Calculated results with some random noise added

[approximate HSE06] α-Al2O3, nearest-neighbor pair of Zr in place of one Al atom and C in place of one O atom: pair binding energy at total charge -1 = 1.97 eV